{"formula": "C20H22F4I2Br4O2", "sg": "P-1", "xc": "ML-r2SCAN+rVV10", "hole mass [m_e]": 7.1}
{"formula": "CdSnBiSbAu2S7", "sg": "P-42c, No. 112", "xc": "ML-r2SCAN+rVV10", "hole mass [m_e]": 0.85}